K2Ru(OH)6 (P-3, #147) by ML-r2SCAN+rVV10 => net magnetic moment 0.002 μB/atom
BaV2Bi2 (I4/mmm, #139) by ML-DFT (PBEsol) => net magnetic moment 0.000 μB/atom